Machine-learning estimates, not calculations

We ran ML-predicted HSE06 on the nearest-neighbour pair of Mg at a site normally held by Zr and Co at an interstitial site in monoclinic ZrO2 (remark: shallow levels aren't counted) and found that its transition level for +3/+1 relative to the VBM is 0.67 eV. When a complex of an I_Ge substitution and a Ge_i interstitial in zinc-blende SiGe (an ordered alloy) is calculated with surrogate HSE06 (remark: shallow levels aren't counted), the E(0/-1) − E_VBM is 1.06 eV. When a nearest-neighbor pair of a Fe_i interstitial and Mg at a Si site in zircon, ZrSiO4 is calculated with estimated HSE06 (remark: shallow levels aren't counted), the +1/0 charge-state transition energy above the VBM is 2.14 eV. We ran ML-HSE06 on an empty Si lattice site paired with a single N vacancy at nearest-neighbour distance in β-Si3N4 (remark: shallow levels aren't counted) and found that its transition level above valence band (-3/-5) is 5.75 eV.